Machine-learning estimates, not calculations

ML-predicted DFT-HSE06 run on wurtzite zinc oxide, vacancy-beryllium pair (Va_O–Be_i) (remark: shallow levels aren't counted) finished: transition level (+2/+4) above E_v = 0.69 eV
ML-estimated DFT-HSE06 run on rhombohedral lanthanum aluminate (space group R-3c, No. 167), copper-phosphorus pair (Cu_Al–P_La) (remark: shallow levels aren't counted) finished: transition level (−2/0) above E_v = 3.48 eV
surrogate DFT-HSE06 run on wurtzite GaN (space group P63mc), Ni on Ga's site next to a vacancy of N finished: E_b for Ni_Ga[0] + Va_N[+2] -> (Ni_Ga-Va_N)[+2] (> 0 is attractive) = 1.76 eV
estimated DFT-HSE06 run on zinc-blende GaAs (space group F-43m), Mg on Ga's site next to Mo on Ga's site finished: E_b for E_F at the VBM (> 0 is attractive) = 0.54 eV
estimated DFT-HSE06 run on rock-salt magnesium oxide, phosphorus-vacancy pair (P_Mg–Va_O) finished: E_b for P_Mg[+1] + Va_O[+1] -> (P_Mg-Va_O)[+2] (> 0 is attractive) = 0.45 eV
ML-predicted DFT-HSE06 run on β-silicon nitride, aluminum-scandium pair (Al_Si–Sc_Si) (remark: shallow levels aren't counted) finished: double acceptor level (−2/−1) above E_v = 1.56 eV
ML-DFT-r2SCAN run on zinc-blende ZnTe, vacancy-mediated sulfur diffusion on the tellurium sublattice, neutral charge state finished: migration barrier = 1.93 eV
ML-predicted DFT-HSE06 run on monoclinic zirconia (space group P2_1/c, No. 14), germanium-selenium pair (Ge_Zr–Se_O) finished: E_b for Ge_Zr[+1] + Se_O[+4] + h⁺ -> (Ge_Zr-Se_O)[+6] (> 0 is attractive) = 1.19 eV
ML-predicted DFT-HSE06 run on zinc-blende indium phosphide (space group F-43m, No. 216), aluminum-beryllium pair (Al_In–Be_In) finished: E_b for neutral pair from neutral constituents (> 0 is attractive) = -0.06 eV
surrogate DFT-HSE06 run on θ-alumina (space group C2/m, No. 12), carbon-lithium pair (C_Al–Li_i) (remark: shallow levels aren't counted) finished: transition level (0/+2) below E_c = 2.64 eV
estimated DFT-HSE06 run on zinc-blende GaP (space group F-43m), Cl on P's site next to Mg on Ga's site finished: E_b for E_F at the VBM (> 0 is attractive) = 1.31 eV
ML-DFT-HSE06 run on InGaZnO4 (space group P2/m), Re on In's site next to a vacancy of Zn, an ordered alloy finished: E_b for Re_In[+1] + Va_Zn[−2] -> (Re_In-Va_Zn)[−1] (> 0 is attractive) = 0.91 eV
ML-estimated DFT-HSE06 run on quartz-type germanium dioxide, arsenic-sodium pair (As_Ge–Na_Ge) (remark: shallow levels aren't counted) finished: double acceptor level (−2/−1) above E_v = 2.74 eV
ML-estimated DFT-HSE06 run on β-gallium oxide, interstitial hafnium (Hf_i) diffusion, 2+ charge state finished: migration barrier = 1.85 eV
ML-estimated DFT-HSE06 run on diamond (carbon), beryllium-hydrogen pair (Be_i–H_i) (remark: shallow levels aren't counted) finished: acceptor ionization energy (−1/0) = 5.06 eV
ML-estimated DFT-HSE06 run on zirconium silicate (space group I4_1/amd, No. 141), gallium-sulfur pair (Ga_Zr–S_O) finished: E_b for Ga_Zr[−1] + S_O[+4] -> (Ga_Zr-S_O)[+3] (> 0 is attractive) = 3.17 eV
ML-estimated DFT-HSE06 run on bixbyite yttrium oxide, interstitial tungsten (W_i) diffusion, 3+ charge state finished: migration barrier = 2.25 eV
surrogate DFT-r2SCAN run on zinc-blende cadmium telluride, interstitial antimony (Sb_i) diffusion, 5+ charge state finished: migration barrier = 1.49 eV
ML-predicted DFT-HSE06 run on hafnium oxide (space group Pca2_1, No. 29), indium-lutetium pair (In_Hf–Lu_Hf) (remark: shallow levels aren't counted) finished: transition level (−2/0) above E_v = 1.07 eV
ML-DFT-HSE06 run on diamond cubic silicon (space group Fd-3m, No. 227), manganese-sodium pair (Mn_i–Na_i) finished: E_b for neutral pair from neutral constituents (> 0 is attractive) = 0.35 eV
ML-DFT-HSE06 run on CuAu-I ordered InGaAs2 (space group P-4m2, No. 115), hafnium-hydrogen pair (Hf_Ga–H_i), long-range-ordered alloy (remark: shallow levels aren't counted) finished: transition level (0/+2) above E_v = 0.48 eV
surrogate DFT-r2SCAN run on zinc-blende aluminum arsenide, interstitial tellurium (Te_i) diffusion, 2+ charge state finished: migration barrier = 1.51 eV
ML-estimated DFT-HSE06 run on bixbyite In2O3 (space group Ia-3), Se on O's site next to interstitial vanadium (V, which isn't a vacancy) finished: E_b for Se_O[0] + vanadium_i[+1] -> (Se_O-vanadium_i)[+1] (> 0 is attractive) = 0.29 eV
surrogate DFT-HSE06 run on zircon-type hafnium silicate, indium-oxygen pair (In_Si–O_Hf) (remark: shallow levels aren't counted) finished: double acceptor level (−2/−1) above E_v = 3.72 eV